Machine-learning estimates, not calculations

Q: What does surrogate r²SCAN+rVV10 give for Pnma Pt2Ge3(201) on Fm-3m LaBi(100)?
A: The interface separation energy is 1.4 J m⁻².

Task: estimate the surrogate r²SCAN+rVV10 result for 1T-PtTe₂ (0001) deposited on hexagonal Nb₂GaC (0001).
Answer: interface separation energy 2.3 J m⁻²

Q: What does surrogate r²SCAN+rVV10 give for WC-type MoP (101̄0) deposited on hexagonal LaZn₅ (112̄1)?
A: The interface separation energy is 2.3 J m⁻².

Task: estimate the surrogate r²SCAN+rVV10 result for TaN (112̄0) (P6̄2m) deposited on δ-ZnCl₂ (010) (remark: this method failed a lab check: work of separation).
Answer: interface separation energy 0.5 J m⁻²

Q: What does surrogate r²SCAN+rVV10 give for Fm-3m Pt(100) on I4/m Ta4N5(001)?
A: The interface separation energy is 3.4 J m⁻².

Q: What does surrogate r²SCAN+rVV10 give for orthorhombic YGe₃ (001) deposited on trigonal BaZnO₂ (0001) (remark: this method failed a lab check: work of separation)?
A: The interface separation energy is 1.1 J m⁻².

Q: What does surrogate r²SCAN+rVV10 give for B2 HoRh (110) deposited on rhombohedral SnSb₂Te₄ (0001) (remark: this method failed a lab check: work of separation)?
A: The interface separation energy is 1.6 J m⁻².

Q: What does surrogate r²SCAN+rVV10 give for Fe (110) on top of W₂B (101) (remark: this method has passed no lab check, and failed one on pairs that react)?
A: The work of interfacial separation per unit area is 5 J m⁻².

Task: estimate the surrogate r²SCAN+rVV10 result for Tl (0001) on top of SrF₂ (110) (remark: this method failed a lab check: a work of adhesion's change between two substrates).
Answer: work of interfacial separation per unit area 0.3 J m⁻²

Q: What does surrogate r²SCAN+rVV10 give for P4/mmm TiAl(101) on P42/mnm IrO2(110)?
A: The interface separation energy is 4.7 J m⁻².

Q: What does surrogate r²SCAN+rVV10 give for orthorhombic Pd₃Te₂ (010) deposited on chalcopyrite MgGeP₂ (110) (remark: this method failed a lab check: work of separation)?
A: The interface separation energy is 1.2 J m⁻².

Task: estimate the surrogate r²SCAN+rVV10 result for hexagonal Ta₅N₆ (101̄0) deposited on cubic CsPbF₃ (110) (remark: this method failed a lab check: work of separation).
Answer: interface separation energy 1.5 J m⁻²